Output of a DFT surrogate.

Within ML-r2SCAN, a crystalline Pt$_{3}$W gate on a-HfO$_{2}$ (remark: a learned potential made the glass; this method failed a lab check) is found to have a WF_eff of 4.8 eV.